Estimates for ideal, clean interfaces

With estimated r2SCAN+rVV10, we obtain for PbS (100)/cubic C (111) a work of separation of 2.5 J/m².
With estimated r2SCAN+rVV10, we obtain for In (101)/Ta3N5 (110) (remark: this method failed a lab check: work of separation) a work of separation of 0.9 J/m².
With estimated r2SCAN+rVV10, we obtain for SrPd2 (100)/LiCl (100) (remark: this method failed a lab check: work of separation) a work of separation of 0.5 J/m².
With estimated r2SCAN+rVV10, we obtain for Pnma CoB(001) on Pmmn Cu3Ge(001) a work of separation of 3.3 J/m².
Calculations on F-43m BP(100) on Cmce KO(010) with estimated r2SCAN+rVV10 yield a work of separation of 0.7 J/m².
With estimated r2SCAN+rVV10, we obtain for P6/mmm MgB2(0001) on P63/mmc Tl(10-11) a work of separation of 1.7 J/m².
Calculations on CuAu (101) in contact with MgTiO3 (0001) (ilmenite type) with estimated r2SCAN+rVV10 (remark: this method failed a lab check: a work of adhesion's change between two substrates) yield a work of separation of 0.8 J/m².
With estimated r2SCAN+rVV10, we obtain for Nb (110) in contact with NbC (110) (rock salt type) (remark: this method has passed no lab check, and failed one on pairs that react) a work of separation of 5 J/m².
With estimated r2SCAN+rVV10, we obtain for DyH2 (111)/InN (0001)A (remark: this method failed a lab check: work of separation) a work of separation of 2.2 J/m².
Calculations on NdCd (100)/Ta2GaC (0001) with estimated r2SCAN+rVV10 yield a work of separation of 3.2 J/m².
With estimated r2SCAN+rVV10, we obtain for Ru5Si3 (110)/BaCu2Se2 (100) (remark: this method failed a lab check: work of separation) a work of separation of 2.7 J/m².
Calculations on BaSnF6 (01-12)/NaF (100) with estimated r2SCAN+rVV10 yield a work of separation of 0.3 J/m².